Approximate values from a learned model for known or invented materials (not simulated directly).

- Al4ZnAs4Se [#160]: ML-r2SCAN meta-GGA maximum shear piezoelectric coefficient d 1.03 pC/N
- SnInAsS [#156]: ML-r2SCAN+rVV10 and r2SCAN maximum shear piezoelectric coefficient d 10.8 pC/N
- Ga7S10 [R32]: ML-r2SCAN meta-GGA maximum shear piezoelectric coefficient d 3.04 pC/N
- In2Zn2O5 [#160]: ML-r2SCAN meta-GGA maximum shear piezoelectric coefficient d 2.90 pC/N